# A fitted model's guesses for possibly hypothetical materials

Crystal & Theory & Remark & n-type SBH [eV] \\
\hline
film of Pd$_{2}$Si on AlGaAs$_{2}$(001) & ML-r²SCAN with HSE06 band edges & this method failed a lab check & 1.03 \\
GdB6 on GaP(110) & ML-r²SCAN with HSE06 band edges & this method failed a lab check; 4f levels left out & 0.96 \\
film of Tm on SiGe(100) & ML-r²SCAN with HSE06 band edges & this method failed a lab check; 4f levels left out & 0.20 \\
film of ZrRh$_{3}$ on ZnTe(001) & ML-r²SCAN with HSE06 band edges & this method failed a lab check & 1.23 \\